Read every value below as a machine-learned estimate of what the stated method would give, not as a calculation or measurement. Some random noise has been added.

Density functional theory with ML-predicted DFT (r2SCAN) puts the segregation energy (final minus initial energy as the dopant leaves the semiconductor interior for the best interface site) for an interstitial Na atom at the plane of contact between a-Hf2La2O7 and Si(001) (remark: an idealized interface; a learned potential made the glass) at about -3.03 eV.
Modelling a single Sn atom replacing Si at the plane of contact between a-Hf0.7Al0.3O1.59N0.18 and SiGe(001) (remark: an idealized interface; a learned potential made the glass) with ML-predicted DFT (r2SCAN), one finds that the segregation energy per dopant atom is -0.4 eV.
[ML-predicted DFT (r2SCAN)] The best-site segregation energy for Bi on the Si sublattice located at the SiGe(001)/a-La0.6Sc0.4O1.5 boundary (remark: an idealized interface; a learned potential made the glass) is about -0.5 eV.
The bulk-to-interface segregation energy for the Mo_i defect at an interface site in the a-Ca0.8Ge0.2O1.2/SiGe(001) stack (remark: an idealized interface; a learned potential made the glass), according to ML-predicted DFT (r2SCAN), is -0.3 eV.
The short answer is that the ML-predicted DFT (r2SCAN) bulk-to-interface transfer energy (dopant energy at the best interface site minus that in the semiconductor) for substitutional Mg at the boundary between Ge(001) and a film of a-La2O3 (remark: an idealized interface; a learned potential made the glass) is -3.0 eV.
The ML-predicted DFT (r2SCAN) result for the bulk-to-interface transfer energy (dopant energy at the best interface site minus that in the semiconductor) of the Se-on-Si substitution at the interface that SiGe(110) forms with Zr5Ge3 (remark: an idealized interface) is -2.9 eV.
ML-predicted DFT (r2SCAN) predicts the segregation energy (best interface site versus semiconductor bulk, negative values favour pile-up) for the P_Si substitutional defect at the interface between VGe2 and Si(001) (remark: an idealized interface) to be about -1.0 eV.
Our ML-predicted DFT (r2SCAN) estimate of the segregation energy for Zr at an interstitial site at the boundary between SiGe(001) and a film of Sc3Si5 (remark: an idealized interface) is -2.9 eV.
ML-predicted DFT (r2SCAN) interface segregation energy (referenced to the dopant inside the semiconductor, negative if the best interface site attracts it) for the Sc_i defect at the boundary between SiGe(001) and a film of ZrSi2 (remark: an idealized interface): -2.1 eV.
